| Crystal | Space group | System | Method | Remark | Result |
|---|---|---|---|---|---|
| B2 F2 O3 Pb1 | P31m, trigonal | - | ML-r²SCAN | - | static dielectric constant ε_0 12.5 |
| Cu2 O12 S3 | C2/c, monoclinic | - | ML-HSE06 | - | estimated band-gap energy 1.49 eV |
| Zn₀.₆₂₅Mg₀.₃₇₅S₀.₉₃₇₅Te₀.₀₆₂₅/Si₀.₂₅Ge₀.₇₅ heterojunction on a (110) Ge substrate | - | - | ML-HSE06 with spin–orbit coupling | this method failed a lab check | hole barrier from Zn₀.₆₂₅Mg₀.₃₇₅S₀.₉₃₇₅Te₀.₀₆₂₅ into Si₀.₂₅Ge₀.₇₅ -1.87 eV |
| Nb4 Pt3 Zn1 | Pmm2, orthorhombic | - | ML-r²SCAN | - | E_f -0.55 eV atom⁻¹ |
| Au1 Ba3 Sn3 | C2/m, monoclinic | - | ML-r²SCAN | - | incompressibility 34.4 GPa |
| C3H8ON2 | Fdd2 | - | ML-r2SCAN and r2SCAN+rVV10 | - | high-frequency dielectric constant 2.37 |
| Au2 Ga10 N3 Te20 W1 | P4̄3m, cubic | - | ML-r2SCAN+rVV10 | without LO-TO splitting | top zone-centre optical mode 527 cm⁻¹ |
| KGeSe3 | P-1 | - | ML-r2SCAN+rVV10 | - | electron effective mass 0.63 m_e |
| silver niobate/KTa₀.₂₅Sb₀.₇₅O₃ heterojunction on a (001) CaZrO₃ substrate | - | - | an ML model of a dielectric-dependent hybrid with spin–orbit coupling | this method failed a lab check | hole barrier from AgNbO₃ into KTa₀.₂₅Sb₀.₇₅O₃ 1.17 eV |
| V₂O₅ (vanadia) | C2/m, monoclinic | Mo at the vanadium position | ML-HSE06 | further charges may be stable | transition level ε(+/0) measured from the VBM 2.51 eV |
| gallium antimonide/AlAs₀.₂₅Sb₀.₇₅ heterojunction on a (001) InP substrate | - | - | ML-HSE06 with spin–orbit coupling | this method failed a lab check | hole barrier from GaSb into AlAs₀.₂₅Sb₀.₇₅ 0.67 eV |
| Ac1 H2 I1 | P3̄m1, trigonal | Se at the I position | an ML model of the study of a defect (r2SCAN+rVV10, against HSE06's band edges) | further charges may be stable | defect formation energy E_f (E_F at midgap, most favorable chemical potentials) 2.68 eV |
| amorphous SiO₂/HfO₂ stack with an oxide layer whose cations are 75% radium and 25% magnesium | - | - | ML-r²SCAN | a learned potential made the glass; this method failed a lab check; the HfO2 is largely crystalline | threshold voltage shift -0.997 V |
| tetragonal zirconium silicon selenide (001)/monoclinic tantalum pentoxide (100) interface | - | - | ML-r2SCAN+rVV10 with HSE06 band edges | this method failed a lab check | n-type barrier height 0.70 eV |
| B15 Li1 Ni2 | P6̄m2, hexagonal | - | ML-r2SCAN, quasi-harmonic to first order | - | mean linear thermal expansion coefficient at 300 K from r2SCAN 6.5 ppm/K |
| glassy Al₀.₄Sn₀.₃₇Si₀.₁₅In₀.₀₈O₁.₇₆ | - | - | ML-r2SCAN+rVV10 | a learned potential made the glass | dens. 4.80 g/cm³ |
| monolayer antimonene on V(110) | - | - | ML-r2SCAN+rVV10 with HSE06 band edges | this method failed a lab check | n-type barrier height 0.79 eV |
| C1 Ce1 Cr2 Si2 | P4/mmm, tetragonal | (103) surface plane | ML-PBEsol | - | work function Φ 4.02 eV |
| Pb(111) on ZnF2(110) (rutile structure) | - | - | ML-r2SCAN+rVV10 with HSE06 band edges | - | n-type barrier height 0.63 eV |
| InGa3P4 | P-43m | O on P's site | ML-HSE06 | further charges may be stable | transition level ε(0/-) measured from the VBM 1.45 eV |
| ZrSe₃ (zirconium triselenide) | P2₁/m, monoclinic | F at the Se position | ML-HSE06 | further charges may be stable | transition level ε(0/-) measured from the VBM 1.03 eV |
| glassy Ta₀.₇₇Ba₀.₂₃O₂.₁₆ | - | - | ML-r2SCAN with HSE06's shift | a learned potential made the glass; this method failed a lab check | estimated Tauc optical gap 4.81 eV |
| Ge1 H4 Mg4 | Pa3̄, cubic | - | ML-r2SCAN+rVV10 | - | static dielectric constant ε_0 16.4 |
| amorphous Ta96Hf4 oxide | - | - | ML-r2SCAN+rVV10 | a learned potential made the glass | Young's modulus (Y) 94 GPa |
| Ga3 Hf1 Sc5 | P6₃/mcm, hexagonal | - | ML-r²SCAN | - | estimated band-gap energy 0.00 eV |
| H2 Mo1 S2 Ti1 | P1̄, triclinic | - | ML-r²SCAN | - | bulk resistivity at room temperature 68 micro-ohm cm |
| As1 Ca1 Hf1 P1 | R3m, rhombohedral | - | ML-r²SCAN | - | incompressibility 83 GPa |
| Co1 Ir1 Ru4 | Amm2, orthorhombic | neutral Ir vacancy, μ_Ir at the Ir-rich limit | ML-r²SCAN | - | E_form 2.49 eV |
| glassy As₀.₂₅Sb₀.₄S₀.₃₅ | - | - | ML-r2SCAN+rVV10 | a learned potential made the glass | Young's modulus (Y) 24.5 GPa |
| Ta2B on Si(001), with segregated Zr | - | - | ML-r²SCAN | - | interfacial energy 0.93 J/m² |
| Mo2 Sc1 Ta1 | Fm3̄m, cubic | - | ML-r²SCAN | - | shear modulus μ 42.3 GPa |
| glassy Si₀.₇₄Na₀.₁₅Al₀.₁₁O₁.₇₂ | - | - | ML-r2SCAN+rVV10 | a learned potential made the glass | dens. 2.30 g/cm³ |